Estimates, from a fitted model

For each compound: ML-estimated formation enthalpy [eV/atom]; ML-estimated Debye characteristic temperature [kelvins]; ML-estimated volume per atom [Å³/atom]; ML-estimated compression modulus [GPa]
Br<sub>3</sub>Eu: -2.0 149 30.1 24
Lu<sub>1.95</sub>Gd<sub>0.05</sub>Rh<sub>3</sub>Ge<sub>5</sub>: -0.80 300 17.11 140
CuI2: -0.23 134 32.1 18
Mn<sub>15</sub>Sb<sub>4</sub>: -0.07 289 15.38 69
Pt<sub>13</sub>Te<sub>3</sub>: -0.08 176 16.54 200
HoO<sub>4</sub>Sb: -2.7 425 12.58 170
CoIr<sub>3</sub>Pd<sub>2</sub>Sc: -0.38 322 14.66 230
Li2Mo3O10: -2.1 336 12.95 42
Br<sub>18</sub>IK<sub>7</sub>Pb<sub>3</sub>: -1.3 125 34.4 13
FeSe4P2: -0.23 202 22.4 30
Rb3P: -0.34 142 40.6 14
Br<sub>4</sub>Hf: -1.6 118 32.7 12
P<sub>3</sub>V: -0.49 530 14.62 110
AlIO: -2.2 240 23.3 29
H<sub>2</sub>K<sub>2</sub>O<sub>5</sub>P<sub>2</sub>: -2.0 312 14.54 22
Cu<sub>2</sub>Li<sub>2</sub>O<sub>3</sub>: -1.4 435 9.93 90
Hf<sub>2.75</sub>Zr<sub>0.25</sub>C<sub>1.74</sub>: -0.9 374 15.45 180
Li2PBi3O8: -1.9 285 13.61 57
HfLiSe<sub>2</sub>: -1.6 252 19.58 61
F<sub>6</sub>K<sub>2</sub>Te: -2.6 228 16.57 22
ClF<sub>2</sub>O<sub>2</sub>Rb: -1.1 178 18.21 13
H<sub>2</sub>O<sub>5</sub>Rb<sub>2</sub>Se (P2<sub>1</sub>, monoclinic): -1.4 218 16.19 21
S<sub>3</sub>Y<sub>5</sub>: -1.8 309 23.7 80
Ag<sub>5</sub>Lu: -0.18 216 18.56 100
AuP<sub>2</sub>: -0.13 284 18.55 90
Zr<sub>0.98</sub>Nb<sub>0.02</sub>O<sub>2</sub>: -3.8 581 11.38 180
CaH<sub>2</sub>O<sub>7</sub>V<sub>2</sub>: -2.3 397 12.03 49
IrO<sub>14</sub>Rb<sub>12</sub>Sn<sub>3</sub>: -1.7 226 20.5 42
NdSe<sub>2</sub>: -1.8 251 24.4 74
AsP<sub>3</sub>S<sub>9</sub>: -0.24 210 24.7 12
BaI<sub>5</sub>Na<sub>2</sub>O<sub>10</sub>Pr<sub>3</sub>: -2.2 226 20.7 48
LaCoS<sub>0.5</sub>O<sub>2.492</sub>: -2.5 361 13.53 120